Rough figures, taken from calculations and perturbed at random

Q: What does approximate r2SCAN give for migration of the Ni interstitial in garnet Y₃Al₅O₁₂ (charge state +2, unpaired electrons: 2)?
A: The migration barrier (in all three dimensions) is 0.37 eV.

Q: What does approximate HSE06 give for a defect pair of Hf incorporated on the Ga sublattice and Zn incorporated on the Ga sublattice in beta-Ga₂O₃ [C2/m, monoclinic]?
A: The binding energy (positive if they attract) (Hf_Ga(+1) + Zn_Ga(-1) → Hf_Ga–Zn_Ga(0)) is 0.5 eV.

Q: What does approximate HSE06 give for W on Hf's site next to a vacancy of Zr in HfZrO4 [Pc] (an ordered alloy) (remark: some electrons of W_Hf–v_Zr(-7) may be the host's own; W_Hf–v_Zr(-7) may not be converged; some electrons of W_Hf–v_Zr(-8) may be the host's own; W_Hf–v_Zr(-8) may not be converged; the host may rearrange around W_Hf–v_Zr(-8); a level of W_Hf–v_Zr may be missing)?
A: The transition level above valence band (-7/-8) is 5.54 eV.

Q: What does approximate HSE06 give for a defect pair of Cl incorporated on the C sublattice and Ti incorporated on the Si sublattice in 4H-SiC?
A: The transition level below conduction band (+1/0) is 0.52 eV.

Q: What does approximate HSE06 give for a defect pair of Sr incorporated on the Zr sublattice and Ta incorporated on the Zr sublattice in m-ZrO₂ (remark: the host may rearrange around Sr_Zr(0))?
A: The binding energy (positive if they attract) (between neutral defects) is 3.77 eV.

Task: estimate the approximate HSE06 result for a defect pair of Be incorporated on the Ga sublattice and a Ga vacancy in GaN (remark: Be_Ga–v_Ga(+1) can rearrange into a lower defect; the host may rearrange around Be_Ga–v_Ga(+1); Be_Ga–v_Ga can rearrange into a lower defect).
Answer: binding energy (positive if they attract) (Be_Ga(0) + v_Ga(+1) → Be_Ga–v_Ga(+1)) 0.99 eV

Q: What does approximate HSE06 give for a defect pair of Ga incorporated on the Al sublattice and an Al vacancy in AlN (remark: Ga_Al–v_Al can rearrange into a lower defect; v_Al can rearrange into a lower defect)?
A: The binding energy (positive if they attract) (Ga_Al(0) + v_Al(+1) → Ga_Al–v_Al(+1)) is -0.24 eV.

Q: What does approximate HSE06 give for W on Hf's site next to a vacancy of Hf in monoclinic HfO2 [P21/c] (remark: W_Hf–v_Hf(+2) can rearrange into a lower defect; the host may rearrange around W_Hf–v_Hf(+2); a lower state of W_Hf–v_Hf(+2) may be missing; W_Hf–v_Hf can rearrange into a lower defect; the host may rearrange around v_Hf(0))?
A: The binding energy (positive if they attract) (W_Hf(+2) + v_Hf(0) → W_Hf–v_Hf(+2)) is 0.38 eV.

Task: estimate the approximate HSE06 result for Ti on Al's site next to Zn on Al's site in α-Al2O3 [R-3c].
Answer: transition level above valence band (-1/-2) 6.67 eV

Task: estimate the approximate HSE06 result for a defect pair of Te incorporated on the Sb sublattice and a H interstitial defect in GaSb (remark: the host may rearrange around Te_Sb–H_i(0)).
Answer: binding energy (positive if they attract) (Fermi level at the valence band's top) -0.08 eV

Q: What does approximate HSE06 give for a vacancy of O next to a vacancy of Sc in cubic Sc2O3 [Ia-3]?
A: The binding energy (positive if they attract) (between neutral defects) is 6.85 eV.

Q: What does approximate HSE06 give for a defect pair of Y incorporated on the Hf sublattice and an O vacancy in hafnon (HfSiO₄)?
A: The binding energy (positive if they attract) (Y_Hf(-1) + v_O(+2) → Y_Hf–v_O(+1)) is 1.29 eV.

Task: estimate the approximate HSE06 result for a defect pair of Cu incorporated on the Zn sublattice and a native Zn interstitial in ZnO.
Answer: binding energy (positive if they attract) (between neutral defects) 2.62 eV

Q: What does approximate HSE06 give for a defect pair of Hf incorporated on the Ge sublattice and a Ge vacancy in quartz-type GeO₂ (remark: Hf_Ge–v_Ge(-4) may not be converged; v_Ge(-4) may not be converged; v_Ge can rearrange into a lower defect)?
A: The binding energy (positive if they attract) (Fermi level at the conduction band's bottom) is 1.43 eV.

Q: What does approximate HSE06 give for a defect pair of B on a lattice site and Sn on a lattice site in diamond (C)?
A: The transition level above valence band (+1/0) is 0.94 eV.

Task: estimate the approximate HSE06 result for Mo on W's site next to a vacancy of W in 2H-WS2 [P63/mmc].
Answer: binding energy (positive if they attract) (between neutral defects) -0.15 eV

Q: What does approximate HSE06 give for a defect pair of B incorporated on the Si sublattice and P incorporated on the Ge sublattice in zinc-blende SiGe (atomically ordered alloy) (remark: B_Si–P_Ge(0) can rearrange into a lower defect; B_Si(-1) can rearrange into a lower defect)?
A: The binding energy (positive if they attract) (B_Si(-1) + P_Ge(+1) → B_Si–P_Ge(0)) is 0.47 eV.

Q: What does approximate HSE06 give for a defect pair of La incorporated on the Zr sublattice and N incorporated on the O sublattice in ZrSiO₄ [I4₁/amd, tetragonal] (remark: La_Zr–N_O(+3) may not be converged; the host may rearrange around La_Zr–N_O(+3); the host may rearrange around N_O(+4))?
A: The binding energy (positive if they attract) (La_Zr(-1) + N_O(+4) → La_Zr–N_O(+3)) is 1.21 eV.

Task: estimate the approximate HSE06 result for Bi on Si's site next to a vacancy of Si in diamond cubic Si [Fd-3m].
Answer: binding energy (positive if they attract) (Bi_Si(+1) + v_Si(-1) → Bi_Si–v_Si(0)) 2.07 eV

Task: estimate the approximate HSE06 result for a defect pair of an As-on-Ga antisite defect and Si incorporated on the Ga sublattice in GaAs.
Answer: binding energy (positive if they attract) (As_Ga(+1) + Si_Ga(+1) → As_Ga–Si_Ga(+2)) -0.01 eV

Q: What does approximate HSE06 give for a defect pair of Ga incorporated on the Si sublattice and a H interstitial defect in alpha-quartz SiO₂ [P3₂21, trigonal]?
A: The binding energy (positive if they attract) (Ga_Si(0) + H_i(+1) → Ga_Si–H_i(+1)) is 0.63 eV.

Task: estimate the approximate HSE06 result for a defect pair of Cd incorporated on the Ga sublattice and Si incorporated on the Ga sublattice in GaP.
Answer: binding energy (positive if they attract) (between neutral defects) 2.79 eV

Task: estimate the approximate HSE06 result for a defect pair of Na incorporated on the Ca sublattice and a F vacancy in fluorite CaF₂.
Answer: binding energy (positive if they attract) (Na_Ca(0) + v_F(+1) → Na_Ca–v_F(+1)) 0.1 eV

Q: What does approximate HSE06 give for a defect pair of Ga incorporated on the Sn sublattice and a H interstitial defect in α-SnO [P4/nmm, tetragonal]?
A: The binding energy (positive if they attract) (Ga_Sn(-1) + H_i(+1) → Ga_Sn–H_i(0)) is 1.99 eV.